ML estimates for known or invented materials

| Compound | Method | Remark | Work of separation [J/m²] |
|---|---|---|---|
| CoBr₃ in bilayer form | ML-r2SCAN+rVV10 | this method failed a lab check | 0.224 |
| Ta₂S in bilayer form | ML-r2SCAN+rVV10 | this method failed a lab check | 0.622 |
| bilayer NbO2I | ML-r2SCAN+rVV10 | this method failed a lab check | 0.267 |
| NbFeTe₄ in bilayer form | ML-r2SCAN+rVV10 | this method failed a lab check | 0.365 |
| Sr₃Bi₂O₅Br₂ in bilayer form | ML-r2SCAN+rVV10 | this method failed a lab check | 0.311 |
| bilayer NbOsTe4 | ML-r2SCAN+rVV10 | this method failed a lab check | 0.374 |
| bilayer MnY2Se4 | ML-r2SCAN+rVV10 | this method failed a lab check | 0.300 |
| bilayer NbNi2Se2 | ML-r2SCAN+rVV10 | this method failed a lab check | 0.378 |
| VLiP₂Se₆ in bilayer form | ML-r2SCAN+rVV10 | this method failed a lab check | 0.249 |
| SiP in bilayer form | ML-r2SCAN+rVV10 | this method failed a lab check | 0.255 |
| VMnTe₃ in bilayer form | ML-r2SCAN+rVV10 | this method failed a lab check | 0.376 |
| NbCl₃ in bilayer form | ML-r2SCAN+rVV10 | this method failed a lab check | 0.208 |
| Hf₃Te₂ in bilayer form | ML-r2SCAN+rVV10 | this method failed a lab check | 0.459 |
| bilayer CdMn2O2Cl2 | ML-r2SCAN+rVV10 | this method failed a lab check | 0.298 |
| InOCl in bilayer form | ML-r2SCAN+rVV10 | this method failed a lab check | 0.211 |
| TiSe₂ in bilayer form | ML-r2SCAN+rVV10 | this method failed a lab check | 0.329 |
| bilayer Bi2Te3 | ML-r2SCAN+rVV10 | this method failed a lab check | 0.301 |
| Mo₃TeI₇ in bilayer form | ML-r2SCAN+rVV10 | this method failed a lab check | 0.243 |
| La₂O₃ in bilayer form | ML-r2SCAN+rVV10 | this method failed a lab check | 0.384 |
| bilayer Cr2Te5 (group 15) | ML-r2SCAN+rVV10 | this method failed a lab check | 0.463 |
| ScTe in bilayer form | ML-r2SCAN+rVV10 | this method failed a lab check | 0.395 |
| CdSb₂O₃I₂ in bilayer form | ML-r2SCAN+rVV10 | this method failed a lab check | 0.263 |
| BL CuBiP₂Se₆ (SG #148) | ML-r2SCAN+rVV10 | this method failed a lab check | 0.271 |
| SnBi₂Te₄ in bilayer form | ML-r2SCAN+rVV10 | this method failed a lab check | 0.310 |